According to an ML model of a learned potential, a-As13Ge14S53Te20 has a mass density of 3.4 g/cm³.